* Li5SiP3 (space group R-3): ML-DFT-HSE06 predicted energy band gap 1.7 eV